Surrogate-model predictions

Q: What does ML-predicted HSE06 give for a single Y atom replacing Zn next to Cu occupying one Zn site in zinc-blende ZnSe [F-43m]?
A: The reaction energy gain for Cu_Zn(-1) + Y_Zn(+1) → Cu_Zn–Y_Zn(0) is 0.46 eV.

Q: What does ML-estimated HSE06 give for the 1NN complex of Sc at a site normally held by Al with the Be-on-Al substitution in wurtzite AlN?
A: The association energy for Be_Al(0) + Sc_Al(0) → Be_Al–Sc_Al(0) is 0.12 eV.

Task: estimate the ML-predicted HSE06 result for Li in place of one Sr atom paired with interstitial Cl in tetragonal SrTiO3.
Answer: binding energy (attraction positive) for Li_Sr(-1) + Cl_i(+1) → Li_Sr–Cl_i(0) 0.65 eV

Task: estimate the ML-estimated HSE06 result for the P_Hf substitutional defect as a nearest neighbour of a single Cr interstitial in monoclinic HfO2 (remark: shallow levels aren't counted).
Answer: 0/-1 level below the conduction band minimum 1.68 eV